These calculated values have been blurred a little, so none is exact

Q: What does approximate HSE06 give for Mg substituting for Hf and the F_O substitutional defect side by side in HfO2 (Pca21) (remark: the host may rearrange around Mg_Hf(0))?
A: The neutral complex dissociation energy is 4.92 eV.

Q: What does approximate HSE06 give for the N_C substitutional defect next to one As atom in place of a host Si atom in 4H-SiC (P63mc)?
A: The binding energy with the Fermi level at mid-gap is -1.08 eV.

Q: What does approximate HSE06 give for C on O's site next to C on O's site in monoclinic ZrO2 (P21/c) (remark: a level of C_O–C_O may be missing)?
A: The fixed-charge binding energy (q = -2) is 2.73 eV.

Q: What does approximate HSE06 give for a complex of magnesium at a silicon site and a V_O vacancy in α-quartz SiO2?
A: The +1/0 level relative to the VBM is 1.48 eV.

Q: What does approximate HSE06 give for a complex of a Ca atom occupying an Al site and Zr replacing an Al atom in α-Al2O3?
A: The binding energy, neutral complex from neutral partners is 5.64 eV.